{"formula": "TlCd(ClO2)3", "sg": "R3, rhombohedral", "case": "substitutional Br impurity at the O site", "xc": "ML-HSE06", "remark": "further charges may be stable", "(-/0) thermodynamic transition level above the valence band edge [eV]": 2.63}
{"formula": "Ag2GaAlTe4", "sg": "I-4, tetragonal", "case": "substitutional In impurity at the Al site", "xc": "ML-r2SCAN+rVV10 with HSE06 band edges", "remark": "further charges may be stable", "(-/0) thermodynamic transition level above the valence band edge [eV]": 1.73}
{"formula": "Hf2ZrO6", "sg": "P42/mnm, tetragonal", "case": "O antisite on the Hf site", "xc": "ML-DD-RSH-CAM", "remark": "further charges may be stable", "(-/0) thermodynamic transition level above the valence band edge [eV]": 2.67}
{"formula": "CdSnAsP", "sg": "I212121, orthorhombic", "case": "substitutional C impurity at the As site", "xc": "ML-DD-RSH-CAM", "remark": "further charges may be stable", "(-/0) thermodynamic transition level above the valence band edge [eV]": 0.00}
{"formula": "As2PbS2O3", "sg": "P21/c", "case": "Sn on As's site", "xc": "ML-HSE06", "remark": "further charges may be stable", "(-/0) thermodynamic transition level above the valence band edge [eV]": 1.04}
{"formula": "Fr2TiS3", "sg": "Cmcm, orthorhombic", "case": "substitutional As impurity at the S site", "xc": "ML-HSE06", "remark": "further charges may be stable", "(-/0) thermodynamic transition level above the valence band edge [eV]": 1.16}
{"formula": "CaInF5", "sg": "C2/c, monoclinic", "case": "substitutional vanadium impurity at the In site", "xc": "ML-r2SCAN with HSE06 band edges", "remark": "further charges may be stable", "(-/0) thermodynamic transition level above the valence band edge [eV]": 6.53}
{"formula": "ordered Mg0.5Zn0.5P2", "sg": "P41, tetragonal", "case": "substitutional C impurity at the P site", "xc": "ML-r2SCAN with HSE06 band edges", "remark": "further charges may be stable", "(-/0) thermodynamic transition level above the valence band edge [eV]": 0.67}
{"formula": "Cu6TaNbSe8", "sg": "F-43m", "case": "Ni on Nb's site", "xc": "ML-HSE06", "remark": "further charges may be stable", "(-/0) thermodynamic transition level above the valence band edge [eV]": 0.92}
{"formula": "BaCuScS3", "sg": "Cmcm", "case": "Mn on Sc's site", "xc": "ML-r2SCAN with HSE06 band edges", "remark": "further charges may be stable", "(-/0) thermodynamic transition level above the valence band edge [eV]": 0.61}
{"formula": "BiScO4", "sg": "Cmmm, orthorhombic", "case": "substitutional Mn impurity at the Sc site", "xc": "ML-r2SCAN with HSE06 band edges", "remark": "further charges may be stable", "(-/0) thermodynamic transition level above the valence band edge [eV]": 1.97}
{"formula": "Ga2Te3", "sg": "Cc, monoclinic", "case": "Te antisite on the Ga site", "xc": "ML-DD-RSH-CAM", "remark": "further charges may be stable", "(-/0) thermodynamic transition level above the valence band edge [eV]": 0.48}
{"formula": "C6H10N2S2", "sg": "C2/c", "case": "O on N's site", "xc": "ML-HSE06", "remark": "further charges may be stable", "(-/0) thermodynamic transition level above the valence band edge [eV]": 3.32}
{"formula": "K2W2O7", "sg": "P-1, triclinic", "case": "H interstitial", "xc": "ML-DD-RSH-CAM", "remark": "further charges may be stable", "(-/0) thermodynamic transition level above the valence band edge [eV]": 6.15}
{"formula": "Cd2GeSnP4", "sg": "I-4, tetragonal", "case": "substitutional Fe impurity at the Ge site", "xc": "ML-r2SCAN with HSE06 band edges", "remark": "further charges may be stable", "(-/0) thermodynamic transition level above the valence band edge [eV]": 0.41}
{"formula": "BaZn2As2", "sg": "Pnma", "case": "K on Ba's site", "xc": "ML-DD-RSH-CAM", "remark": "further charges may be stable", "(-/0) thermodynamic transition level above the valence band edge [eV]": 0.02}
{"formula": "MgZnO2", "sg": "R-3m", "case": "N on O's site", "xc": "ML-HSE06", "remark": "further charges may be stable", "(-/0) thermodynamic transition level above the valence band edge [eV]": 1.68}
{"formula": "In2O3", "sg": "Ia-3, cubic", "case": "substitutional Cr impurity at the In site", "xc": "ML-HSE06", "remark": "further charges may be stable", "(-/0) thermodynamic transition level above the valence band edge [eV]": 3.16}
{"formula": "Sr7GeN6", "sg": "Pbcn, orthorhombic", "case": "substitutional Si impurity at the N site", "xc": "ML-HSE06", "remark": "further charges may be stable", "(-/0) thermodynamic transition level above the valence band edge [eV]": 1.54}
{"formula": "BaSr2GaO4F", "sg": "I4/mcm", "case": "Mg on Ga's site", "xc": "ML-DD-RSH-CAM", "remark": "further charges may be stable", "(-/0) thermodynamic transition level above the valence band edge [eV]": 2.26}
{"formula": "Ag2HgSnTe3S", "sg": "Cm", "case": "In on Sn's site", "xc": "ML-r2SCAN+rVV10 with HSE06 band edges", "remark": "further charges may be stable", "(-/0) thermodynamic transition level above the valence band edge [eV]": 0.01}
{"formula": "ordered Sc0.75Al0.25N", "sg": "Pm, monoclinic", "case": "N antisite on the Sc site", "xc": "ML-HSE06", "remark": "further charges may be stable", "(-/0) thermodynamic transition level above the valence band edge [eV]": 1.76}
{"formula": "SrIn2Se4", "sg": "Fddd, orthorhombic", "case": "substitutional Ti impurity at the In site", "xc": "ML-r2SCAN+rVV10 with HSE06 band edges", "remark": "further charges may be stable", "(-/0) thermodynamic transition level above the valence band edge [eV]": 2.67}
{"formula": "Y2Zn2O5", "sg": "Pc", "case": "N on O's site", "xc": "ML-r2SCAN with HSE06 band edges", "remark": "further charges may be stable", "(-/0) thermodynamic transition level above the valence band edge [eV]": 1.57}